Machine-learning estimates, not calculations

According to estimated r2SCAN meta-GGA, Zr migration by the vacancy mechanism in Si [Fd-3m] (diamond-cubic, on Si's site, paired with a vacancy of Si, charge +1) has a migration barrier of 1.95 eV. At the ML-HSE06 hybrid DFT level, the Be–Sb complex (Be_Zn–Sb_Zn) in ZnSe shows an Eb (positive means attraction) for Be_Zn× + Sb_Zn• → (Be_Zn–Sb_Zn)• of 0.19 eV. According to ML-HSE06 hybrid DFT, C on Y's site next to Se on O's site in cubic Y2O3 [Ia-3] has an Eb (positive means attraction) for C_Y′′′ + Se_O× → (C_Y–Se_O)′′′ of 2.05 eV. At the estimated HSE06 hybrid DFT level, Sn on Al's site next to Y on Al's site in alpha-Al2O3 [R-3c] shows an Eb (positive means attraction) for Sn_Al′ + Y_Al× → (Sn_Al–Y_Al)′ of 0.31 eV. According to ML-HSE06 hybrid DFT, the Ge–Li complex (Ge_Ga–Liᵢ) in GaN has an Eb (positive means attraction) for Ge_Ga• + Liᵢ• → (Ge_Ga–Liᵢ)•• of -0.48 eV. According to surrogate HSE06 hybrid DFT, the complex formed by a C-on-B substitution and a Zn-on-B substitution in cubic boron nitride has an Eb (positive means attraction) for C_B′ + Zn_B′ → (C_B–Zn_B)′′ of 0.17 eV. At the ML-predicted HSE06 hybrid DFT level, the N–N complex (N_O–Nᵢ) in low quartz (SiO₂) (remark: shallow levels aren't counted) shows a (1+/0) charge transition level above the VBM of 2.74 eV. According to surrogate HSE06 hybrid DFT, the Ga–Mg complex (Ga_As–Mg_Ga) in GaAs (remark: shallow levels aren't counted) has a (0/1-) charge transition level below the CBM of 0.81 eV. At the ML-HSE06 hybrid DFT level, Be on Hf's site next to a vacancy of Hf in monoclinic HfO2 [P21/c] shows an Eb (positive means attraction) for Be_Hf× + V_Hf× → (Be_Hf–V_Hf)× of 1.62 eV. At the ML-estimated HSE06 hybrid DFT level, the Hf–P complex (Hf_Al–P_O) in rhombohedral LaAlO₃ [R3̄c, #167] (remark: shallow levels aren't counted) shows a (8+/6+) charge transition level above the VBM of 0.64 eV. At the estimated HSE06 hybrid DFT level, a defect pair of a Cu dopant on a Zr site and a vanadium interstitial in monoclinic ZrO₂ shows an Eb (positive means attraction) for EF at the CBM of 0.66 eV. According to estimated HSE06 hybrid DFT, the Y–Zn complex (Y_Ce–Zn_Ce) in cubic CeO₂ has an Eb (positive means attraction) for Y_Ce× + Zn_Ce• → (Y_Ce–Zn_Ce)• of 0.95 eV.